Estimated by a model fitted to DFT

At the ML-predicted HSE level, a Cu dopant on a Hf site paired with a Sn dopant on a Hf site (Cu_{Hf}–Sn_{Hf}) in monoclinic HfO₂ (space group P2₁/c, #14) (remark: shallow levels aren't counted) shows an E_CBM - E(−2/−3) of 2.56 eV.
At the surrogate HSE level, an Al dopant on a Zr site paired with a C dopant on a Zr site (Al_{Zr}–C_{Zr}) in monoclinic ZrO₂ (space group P2₁/c, #14) shows an Eb (Al_{Zr}′ + C_{Zr}′′′′ → (Al_{Zr}-C_{Zr})′′′′′, energy cost of separating the pair) of -0.07 eV.